A fitted model's guesses for real and hypothetical materials

ML-r²SCAN+rVV10 gives NaAsN2 (space group I-42d, No. 122) a bulk modulus of 105 GPa.
ML-r²SCAN+U gives TiVO4 (space group I4_1md, No. 109) a bulk modulus of 232 GPa.